These calculated values have been blurred a little, so none is exact.

Going by approximate DFT-r2SCAN, the binding energy (positive if they attract) (C_O(+3) + Mg_Hf(-2) → C_O–Mg_Hf(+1)) for a nearest-neighbor Mg$_{Hf}$–C$_{O}$ pair in o-hafnium(IV) oxide (Pca2$_1$) should be 2.44 eV.
The valence offset (film less substrate) obtained with approximate r²SCAN+rVV10 with HSE06 band edges for Fm-3m NaF(100) on I41/amd HfSiO4(110) is about -0.83 eV.
For the TiAlN$_2$ (001) [rock salt (100)]/PtSb (10$\bar{1}$0) interface, approximate r²SCAN+rVV10 gives the work of separation as about 1.30 J/m².
For a nearest-neighbor N$_{O}$–Mg$_{Sc}$ pair in bixbyite scandium sesquioxide, approximate PBE0 gives the transition level above valence band (0/-1) as about 2.51 eV.
For Co$_{i}$ diffusion in rutile germanium(IV) oxide (triply positive) (remark: At the highest saddle the closed shell isn't the lowest electronic state; If the spin changes on the way, to 4 unpaired electrons, the barrier in r2SCAN in the smaller cell could be as low as 1.75 eV; If the spin changes on the way, to 2 unpaired electrons, the barrier in r2SCAN could be as low as 1.59 eV; If the spin changes on the way, to 2 unpaired electrons, the barrier in HSE06 could be as low as 1.46 eV), approximate DFT-r2SCAN gives the migration barrier (along [1 -1 0]) as about 3.1 eV.
With the approximate DFT-r2SCAN functional, the migration barrier (along [0 1 0]) for Ga$_{i}$ diffusion in orthorhombic yttrium(III) fluoride (triply positive) works out to about 1.7 eV.
